Estimates, from a fitted model

For each compound: ML-estimated lowest direct gap [eV]; ML-estimated thermal conductivity κ [W/(cm K)]
Sn0.1Ge0.9S 1.54, 0.011
KO5SiTa 4.99, 0.024
BaGe0.2Sn0.8S3 2.84, 0.0071
Si0.026Ge0.9563N0.0097Sn0.008 0.80, 0.080
ordered Sr0.5Ca0.5S 4.83, 0.070
Ge0.12Sn0.88S 1.31, 0.008
EuICl 3.32, 0.009
Ge0.4Sn0.6O 2.60, 0.039
Li18Bi2C3I9N3 2.97, 0.009
Ca2ClFe5O12Te 2.57, 0.033
Al4As10GaIn5 1.53, 0.050
GeS0.6Se0.4 1.41, 0.014
MoNd2O6 3.82, 0.025